Approximate values from a learned model:

At the ML-r²SCAN+rVV10 with HSE06 band edges level, the hexagonal MgTe(112̄0)/cubic BaO(100) interface shows a VBO (MgTe relative to BaO) of 0.90 eV.

At the ML-r²SCAN+rVV10 with HSE06 band edges level, the tetragonal SrS₂(112)/cubic Ge(110) interface, fit 3 shows a VBO (SrS₂ relative to Ge) of -1.17 eV.